Estimated by a model fitted to DFT

Rh₂O₃(001) [Pbcn] covered by LaAlO₃(101̄4) [R3̄c]; surrogate r2SCAN+rVV10; work of separation: 2.26 J/m²
HfSiO₄(110) [I4₁/amd] covered by TiGa₃(101) [I4/mmm]; surrogate r2SCAN+rVV10 (remark: this method failed a lab check: work of separation); work of separation: 1.04 J/m²